Learned estimates of DFT results for materials that may not exist

Task: estimate the ML-r2SCAN+rVV10 on a learned potential's paths result for As_i diffusion in GaAsSe3 (space group No. 36) (ion charge: 2, path: the easiest).
Answer: activation energy for migration 0.59 eV